Provenance: each value below was estimated by a machine-learned model emulating the named method, and none was calculated or measured. Some random noise has been added.

With exchange and correlation described by estimated r²SCAN+rVV10, the relaxed work of separation for a film of V(110) on LaInO3(100) with P at 3/4 monolayer coverage at the interface (remark: this method failed a lab check: a work of adhesion's change between two substrates) is 1.1 J m-2.
For the film-substrate work of separation (including relaxation, with the impurity remaining on the surface where it is more stable) for Co(0001) bonded to tetragonal zirconia-structured ZrO2(101) with 4.4 atoms/nm² of N in between (remark: not checked against measurements), the estimated DFT (r2SCAN) value is 1.2 J m-2.
Here the impurity-modified work of separation for the Al3Sc(111)/Ta2C(0001) interface after the addition of 5.5 atoms/nm² of H (remark: this method has passed no lab check, and failed one on pairs that react) is given by estimated r²SCAN+rVV10 as 3.0 J m-2.
Our estimated DFT (r2SCAN) estimate of the work of separation after relaxation for the Co(0001)/Mo2C(101) interface with F at 4.7 atoms per nm² (remark: not checked against measurements) is 2.01 J m-2.
With the estimated r²SCAN+rVV10 functional, the relaxed adhesion energy (work per area to split the interface, minimized over which surface keeps the impurity) for a film of In(101) on baddeleyite-structured HfO2(-111) with 6.9 atoms of S per square nanometre at the interface (remark: this method failed a lab check: a work of adhesion's change between two substrates) works out to 0.9 J m-2.
As for the Cu–Se complex (Cu_Si–Se_Si) in zincblende SiGe (F-43m, ordered alloy phase), the complex binding energy for neutral defects (positive if bound) with estimated hybrid DFT (HSE06) comes out at 1.6 eV.
For the Pt interstitial held at a cluster of three Zn substituted next to a vacancy in diamond cubic Si (Fd-3m) (remark: all defects neutral), the estimated hybrid DFT (HSE06) incremental interstitial binding energy is 2.9 eV.
